{"formula": "Pb3GeCl8", "sg": "R-3m", "xc": "ML-r2SCAN with spin–orbit coupling", "linear spin-splitting coefficient of the conduction band [eV Å]": 0.000}
{"formula": "KTl2TaSe4", "sg": "I-42m", "xc": "ML-r2SCAN+rVV10", "VB1–VB2 splitting [eV]": 0.31}
{"formula": "Mg3SiO", "sg": "I41/a", "xc": "ML-HSE06", "predicted smallest direct gap [eV]": 1.1}
{"formula": "Rb2NaCoH6", "sg": "P-3m1", "xc": "ML-r2SCAN with spin–orbit coupling", "conduction-band spin splitting [meV]": 0}